Machine-learning estimates, not calculations

With ML-predicted hybrid DFT (HSE06), we obtain for a complex of a tin dopant on a gallium site and a niobium dopant on a gallium site in zinc-blende GaAs (F-43m) (remark: shallow levels aren't counted) a triple donor level (3+/2+) above Ev of 0.11 eV.

With ML-predicted DFT (r2SCAN), we obtain for diffusion of nitrogen-site hydrogen via nitrogen vacancies in WC-type TaN a migration barrier of 3.28 eV.

Calculations on a complex of a nickel dopant on a strontium site and a beryllium dopant on a titanium site in antiferrodistortive SrTiO₃ with ML-predicted hybrid DFT (HSE06) yield an Eb (energy released on pairing) for Be_Ti (q = -2) + Ni_Sr (q = -2) -> (Be_Ti-Ni_Sr) (q = -4) of 0.03 eV.

With ML-estimated hybrid DFT (HSE06), we obtain for a complex of a nitrogen interstitial defect and a vacancy on the oxygen sublattice in ceria (CeO₂) an Eb (energy released on pairing) for V_O (q = +2) + Nᵢ (q = +1) -> (V_O-Nᵢ) (q = +3) of 0.59 eV.

With ML-estimated DFT (r2SCAN), we obtain for Ta migration by the interstitial mechanism in CdTe (F-43m) (zinc-blende, charge 0) a migration barrier of 1 eV.

Calculations on manganese diffusing interstitially in wurtzite ZnO (q = +3) with ML-predicted hybrid DFT (HSE06) yield a migration barrier of 0.94 eV.

Calculations on W migration by the vacancy mechanism in NiSi2 (Fm-3m) (fluorite-type, on Si's site, paired with a vacancy of Si) with ML-DFT (r2SCAN) yield a migration barrier of 2.13 eV.

With estimated DFT (r2SCAN), we obtain for chromium diffusing interstitially in bixbyite In₂O₃ (q = +2) a migration barrier of 1.05 eV.